Machine-learning estimates for materials that may not exist:

ML-r2SCAN+rVV10 predicts that Mg3Al4C4S (space group P63/mmc) (at 300 K) has a lattice thermal conductivity without isotope scattering of 13 W m-1 K-1.
ML-r2SCAN+rVV10 predicts that MgSr2P2 (space group Cmc2_1) (at T = 300 K) has a lattice thermal conductivity without isotope scattering of 3 W m-1 K-1.
ML-DFT-r2SCAN gives Hg3Cd2Mg12Te17 (space group R3m) (at T = 300 K) a lattice thermal conductivity without isotope scattering of 1.9 W m-1 K-1.
ML-DFT-r2SCAN gives AlCdSiAs3 (space group Cc) (at T = 300 K) a lattice thermal conductivity without isotope scattering of 10 W m-1 K-1.
ML-r2SCAN+U predicts that V2CrCsO7 (space group P2/c) (at T = 300 K) has a lattice thermal conductivity without isotope scattering of 4 W m-1 K-1.
ML-DFT-r2SCAN predicts that InYO3 (space group Pnma) has an isotopically pure average lattice thermal conductivity at room temperature (r2SCAN, BTE) of 2.3 W m-1 K-1.
ML-DFT-r2SCAN predicts that Sr2CaMg2ZnO6 (space group P21) (at 300 K) has a lattice thermal conductivity without isotope scattering of 2.9 W m-1 K-1.
ML-r2SCAN+rVV10 gives LiGe3SbTe5 (space group R3m) an isotopically pure average lattice thermal conductivity at room temperature (r2SCAN, BTE) of 1.0 W m-1 K-1.
ML-DFT-r2SCAN gives Cu3Te2O10H2 (space group P-1) (at T = 300 K) a lattice thermal conductivity without isotope scattering of 4 W m-1 K-1.
ML-r2SCAN+U gives NiCr2TiO6 (space group R3) (at 300 K) a lattice thermal conductivity without isotope scattering of 19 W m-1 K-1.
ML-r2SCAN+rVV10 predicts that Y2BiH3Cl6 (space group R3m) (temperature: 300) has an isotopically pure average lattice thermal conductivity at room temperature (r2SCAN, BTE) of 2.5 W m-1 K-1.
ML-DFT-r2SCAN predicts that In2SiS (space group I-42d) has an isotopically pure average lattice thermal conductivity at room temperature (r2SCAN, BTE) of 10 W m-1 K-1.